| crystal | symmetry | case | method | remark | formation energy E_f of the defect with charge +1 for a Fermi level at the top of the valence band [eV] |
|---|---|---|---|---|---|
| Sb2Te2O5(TeO3)2 | P2_1/c, #14 | V(O) defect, in the growth environment that most promotes this defect | ML-r2SCAN with HSE06 band edges | further charges may be stable | -0.4 |
| AlN | P6_3mc, #186 | Zr(Al) defect, in the growth environment that most promotes this defect | ML-r2SCAN with HSE06 band edges | further charges may be stable | -1.3 |
| Sr2P6O17 | P2_1, #4 | Br(O) defect, in the growth environment that most promotes this defect | ML-r2SCAN with HSE06 band edges | further charges may be stable | -1.7 |
| Ba2TiGeN4 | Cmce, #64 | Ga(N) defect, in the growth environment that most promotes this defect | ML-r2SCAN with HSE06 band edges | further charges may be stable | 2.4 |